Formula	Symmetry	Case	Method	Remark	Result
VGa2O4	No. 15	(0 1 0) surface plane	ML-r2SCAN+U	-	filled surface states above valence top 0.26 eV
In7Zr3N9	No. 11	-	ML-r2SCAN shifted to the HSE06 gap	-	birefringence at 589 nm 0.4
YHS2	No. 160	-	ML-r2SCAN+rVV10	-	formation energy with spin-orbit coupling -1.5 eV/atom
Ca5Al10Ga4Pd6	No. 123	-	ML-r2SCAN	-	absorption of a small sphere in water (400 to 700 nm) 18 μm²/μm³
Pm-3m YB6(110) on R-3m NaHF2(01-12)	-	-	ML-r2SCAN+rVV10 with HSE06 band edges	this method failed a lab check	hole barrier 7.2 eV
Cu3V8S24	Pm	-	ML-r2SCAN	-	resistivity times mean free path along best axis 40 ×10⁻¹⁶ Ω m²
Hf3Nb2Cu6Te6Mo9S26	P-1	-	ML-r2SCAN with spin–orbit coupling	-	conduction spin splitting 0 meV
copper(I) tetrabromoaluminate (CuAlBr4)	No. 33	-	ML-r2SCAN+rVV10	-	distance to the next valence band 0.00 eV